Estimated by a model fitted to DFT

ScNi2(111) deposited on TmAu(110) by surrogate r2SCAN+rVV10 -> W_sep 3.12 J/m²
Be(0001) on LiYF4(112) (scheelite structure) by surrogate r2SCAN+rVV10 (remark: this method failed a lab check: a work of adhesion's change between two substrates) -> W_sep 0.61 J/m²
Ru7B3(11-20) deposited on Pd3S(001) by surrogate r2SCAN+rVV10 -> W_sep 3.7 J/m²
Ce(111)/layered boron nitride-type BN(0001) interface by surrogate r2SCAN+rVV10 (remark: this method failed its lab check) -> W_sep 0.33 J/m²